{"compound": "ordered Sr0.5Ca0.5Rh2", "space_group": "F-43m", "method": "ML-r²SCAN", "interband ε2 (3 eV)": 9.0}
{"compound": "Sc6TeO12", "space_group": "R-3", "system": "N on O's site", "method": "ML-HSE06", "remark": "further charges may be stable", "transition level below conduction band (0/-1) [eV]": 3.25}